Estimated by a model fitted to DFT

{"compound": "Y(0001) on top of WO2(111) (tugarinovite type)", "method": "estimated r²SCAN+rVV10", "remark": "this method has passed no lab check, and failed one on pairs that react", "work of separation [J/m²]": 2.78}
{"compound": "I41/amd MoB(001) on P-3m1 Ni2In3(01-11)", "method": "estimated r²SCAN+rVV10", "work of separation [J/m²]": 2.6}